This document contains no calculations or measurements, only machine-learned estimates of what each named method would give. Some random noise has been added.

Our surrogate r2SCAN estimate of the interface segregation energy for HfRu on Si(110) with an extra Li atom between lattice sites at the interface (remark: an idealized interface) is about -1.04 eV.
The predicted interfacial segregation energy (energy at the preferred interface site, taking the semiconductor interior as zero) for a single As atom replacing Ge at the junction of V3Si and Ge(001) (remark: an idealized interface), using surrogate r2SCAN, is about -1.3 eV.
At the surrogate r2SCAN level, the interfacial dopant segregation energy for the Co interstitial in the interfacial region of YRh5/Ge(111) (remark: an idealized interface) is about -2.21 eV.
The surrogate r2SCAN segregation energy (final minus initial energy as the dopant leaves the semiconductor interior for the best interface site) for N on the Si sublattice at the Na/Si(001) interface (remark: an idealized interface) is about -1.5 eV.
We report the surrogate r2SCAN segregation energy (best interface site versus semiconductor bulk, negative values favour pile-up) for Se on the Si sublattice located at the Si(110)/ScIr (relaxed from COD 1537629) boundary (remark: an idealized interface) as about -2.51 eV.
What does surrogate r2SCAN give for the dopant segregation energy (positive if the dopant prefers the semiconductor interior to every interface site) of one vanadium atom in an interstitial position at the plane of contact between ZrSi (FeB type) and Ge(110) (remark: an idealized interface)? -3.2 eV.
